Estimates for ideal, clean interfaces

[ML-r²SCAN+rVV10] Fd-3m YRh2(111) on P-3m1 TiSe2(0001): work of separation = 2.2 J/m²
[ML-r²SCAN+rVV10] rhombohedral Y2C(0001) on top of monoclinic TaSb2(10-1): work of separation = 2.3 J/m²
[ML-r²SCAN+rVV10] orthorhombic Ag3AsS4(010) on top of rhombohedral RbLaO2(0001): work of separation = 0.4 J/m²
[ML-r²SCAN+rVV10] P-62m SrAs(10-10) on Fm-3m CaSe(100): work of separation = 0.7 J/m²
[ML-r²SCAN+rVV10] rhombohedral Ba3W2O9(01-12) on top of orthorhombic Ca2Si(011): work of separation = 0.9 J/m²
[ML-r²SCAN+rVV10] Pm-3m YbIn(100) on Fm-3m Ag(100): work of separation = 2.1 J/m²
[ML-r²SCAN+rVV10] tetragonal YSi2(103) on top of rhombohedral RbLuSe2(10-14) (remark: this method failed a lab check: work of separation): work of separation = 0.7 J/m²
[ML-r²SCAN+rVV10] orthorhombic V3B4(110) on top of cubic Cr(110): work of separation = 4.4 J/m²
[ML-r²SCAN+rVV10] orthorhombic NiSb2(101) on top of tetragonal TaMoN(001): work of separation = 1.4 J/m²
[ML-r²SCAN+rVV10] Cmcm Pd3Te2(010) on Pnma PdGe(011): work of separation = 1.9 J/m²
[ML-r²SCAN+rVV10] Im-3m V(110) on Ia-3 Gd2O3(110) (remark: this method failed a lab check: work of separation): work of separation = 2.7 J/m²
[ML-r²SCAN+rVV10] cubic Co2MnSi(211) on top of tetragonal YSi2(001): work of separation = 3.4 J/m²